| compound | space group | functional | opaque-surface solar absorptance α_sol [%] |
|---|---|---|---|
| Al3VFe8 | Immm | ML-r2SCAN | 40.9 |
| Y2ScPt3Si4 (yttrium scandium platinum silicide) | P-4m2, #115 | ML-r2SCAN | 47.7 |
| Tb2Rh3Sn5 | Cmc21 | ML-r2SCAN | 47.0 |
| Ca2Pt4Al3Rh intermetallic | P-4m2, #115 | ML-r2SCAN | 36.6 |
| InSiBi2 | I-42d, #122 | ML-r2SCAN+rVV10 | 53.6 |
| Ga10In6Zn33Ca6Ge6 | C2/m, #12 | ML-r2SCAN | 27.7 |
| SrPt3Si (strontium platinum silicide) | P321, #150 | ML-r2SCAN | 44.2 |
| Sr2La2ZnAu | P-6m2 | ML-r2SCAN | 37.8 |
| Ni5GaIn3PaSc4 | P4/mmm, #123 | ML-r2SCAN | 44.2 |
| BaBiTe3 (barium bismuth telluride) | Imma, #74 | ML-r2SCAN | 51.8 |
| Pt4PdZn5 | P4/mmm | ML-r2SCAN | 33.3 |
| Fe4Ir2Ga5 intermetallic | P2/m, #10 | ML-r2SCAN | 41.6 |
| Ca3Cr4In4 | I-43m | ML-r2SCAN | 47.5 |
| Hg5Zn5Ti4Sb4Te2 | R-3m, #166 | ML-r2SCAN+rVV10 | 48.6 |
| MgPd3Zn2 intermetallic | P63/mmc, #194 | ML-r2SCAN | 29.9 |
| Pd2GeAs | Pmn21, #31 | ML-r2SCAN | 37.5 |
| YSc4Al15 intermetallic | P4/mmm, #123 | ML-r2SCAN | 38.7 |
| Zr3Ge (zirconium germanide) | Pmmn, #59 | ML-r2SCAN | 41.9 |
| Mo4Ga3 | I4/mmm | ML-r2SCAN | 44.8 |
| Y2TiRh5B2 (yttrium titanium rhodium boride) | P1, #1 | ML-r2SCAN | 46.0 |
| Y2Zr3Cd | Pmm2 | ML-r2SCAN | 39.6 |
| Mg3Co3Si2 (magnesium cobalt silicide) | P2/m, #10 | ML-r2SCAN | 46.1 |
| NbIn12 intermetallic | Pnma, #62 | ML-r2SCAN | 24.3 |
| PdCoZn intermetallic | Cm, #8 | ML-r2SCAN | 34.7 |